Predictions of a model fitted to DFT (not calculations):

With ML-DFT-r2SCAN, we obtain for LaZr in Pmmn, No. 59 an unscreened plasma frequency of 3.65 eV. Calculations on amorphous As48P42W10 oxide with ML-r2SCAN+rVV10 (remark: a learned potential made the glass) yield a volumetric mass density of 3.79 g/cm^3. Calculations on the cubic SrO(100)/rhombohedral MoS2(0001) heterojunction with ML-r2SCAN+rVV10 with HSE06 band edges yield a valence band offset Ev(SrO) − Ev(MoS2) of 0.09 eV. Calculations on C18H12O14Ni2 in P-1, No. 2 with ML-r2SCAN+rVV10 yield an enthalpy of formation of -0.66 eV atom⁻¹. With ML-DFT-r2SCAN, we obtain for amorphous Si43Mg37Sc20 oxynitride with 17% N (remark: a learned potential made the glass) an estimated bandgap energy with band tails included of 3.42 eV. With an ML model of a dielectric-dependent hybrid+SOC, we obtain for the interface of K0.5Ag0.5NbO3 with LaGaO3 on a (001) YLuO3 substrate (remark: this method failed a lab check) a valence band offset Ev(K0.5Ag0.5NbO3) − Ev(LaGaO3) of 0.40 eV. Calculations on Hf incorporated on the Sc sublattice (HfSc) in Sc10Cr9Sb6O50 in Pba2, No. 32 with an ML model of the study of a defect (r2SCAN, against HSE06's band edges) (remark: further charges may be stable) yield an E_form (mid-gap Fermi level, growth conditions favoring the defect) of -0.16 eV. Calculations on Fm-3m KH(100) on F-43m InSb(110) with ML-r2SCAN+rVV10 with HSE06 band edges yield a valence band offset Ev(KH) − Ev(InSb) of -1.81 eV.